Within ML-r²SCAN+SOC, Zn4Bi2O7 (space group P63/mmc) is found to have a magnitude of the conduction-band spin splitting of 0.0 meV.

P4Bi2O (space group I4/mmm) was studied in ML-r²SCAN+SOC, where its magnitude of the conduction-band spin splitting equals 0.0 meV.

Within ML-r²SCAN+SOC, Y2ZrGeSe6 (space group P21/m) is found to have a magnitude of the conduction-band spin splitting of 0.0 meV.

TlCO3 (space group R-3) was studied in ML-r²SCAN+SOC, where its magnitude of the conduction-band spin splitting equals 0.0 meV.

Ag3PTe2S2 (space group Pmn21) was studied in ML-r²SCAN+SOC, where its magnitude of the conduction-band spin splitting equals 6.5 meV.

Within ML-r²SCAN+SOC, Ba3YCoS6 (space group R-3c) is found to have a magnitude of the conduction-band spin splitting of 0.0 meV.

Within ML-r²SCAN+SOC, Al2InGaSe6 (space group C2/m) is found to have a magnitude of the conduction-band spin splitting of 0.0 meV.

C4H10Zn2O6V2 (space group P21/c) was studied in ML-r²SCAN+SOC, where its magnitude of the conduction-band spin splitting equals 0.0 meV.